Surrogate-model predictions

compound & system & theory & remark & result \\
\hline
diamond (carbon) & substitutional Re impurity next to an interstitial H atom & ML-estimated HSE06 & - & binding energy (positive if they attract) (Re_C(+1) + H_i(0) → Re_C–H_i(+1)) 2.63 eV \\
2H-molybdenum disulfide & Re substitutional on Mo next to the Mo self-interstitial & ML-estimated HSE06 & shallow levels aren't counted & transition level above valence band (+2/+1) 0.44 eV \\
α-tin monoxide & Ga substitutional on Sn next to a Sb substitutional on Sn & estimated HSE06 & - & binding energy (positive if they attract) (Fermi level at mid-gap) 0.3 eV \\
zinc selenide & diffusion of Se-site F via Se vacancies, 3+ charge state & ML-predicted HSE06 & - & migration barrier 1.5 eV \\